README: all listed values are machine-learned estimates of what the stated method would give and should not be cited as calculations or measurements. Some random noise has been added.

The surrogate HSE06 result for the defect binding energy (pair and separate parts all uncharged, positive means bound) of a single Mo interstitial and substitutional P on the Sn site side by side in SnO (P4/nmm) is about 1.19 eV.
Going by surrogate HSE06, the neutral-pair binding energy (positive when the pair is more stable than its separate neutral parts) for the Ti_i defect and one Ge atom in place of a host Zn atom on neighbouring sites in ZnTe should be 1.64 eV.
Density functional theory with surrogate r2SCAN puts the relaxed work of adhesion for a layer of W(110) on a substrate of V-ended V3Si(001) (A15 structure) with H at a coverage of 3/4 ML sandwiched between them (remark: not checked against measurements) at about 3.28 J/m2.
For a single As atom replacing Ge with one Al atom in place of a host Ge atom as its nearest neighbour in germanium, the pair binding energy (energy of the isolated neutral defects minus that of the neutral pair) expected from surrogate HSE06 is about 1.44 eV.
For Ge (Fd-3m) containing Pd at a site normally held by Ge and an interstitial Cr atom as nearest neighbours, the neutral complex binding energy at the surrogate HSE06 level of theory is 1.87 eV.
Question: For the Re-on-Ge substitution next to substitutional As on the Ge site in germanium (remark: all defects neutral), what is the pairwise binding energy in surrogate HSE06? Answer: about 1.34 eV.
